Estimates, from a fitted model

compound | ML-estimated smallest direct gap [electronvolts]
Eu3K2Si2Se8 = 1.93
AsLi2.9Sn0.1 = 2.33
Cu2TaBiO6 = 1.88
As1 Ba1 Rb1 S4 = 3.04
Ge0.3Ba0.7Se = 2.28
La1 Mo1 N3 = 1.91
Fe1 Se3 = 0.80
Bi1 Cl5 Mg1 = 4.52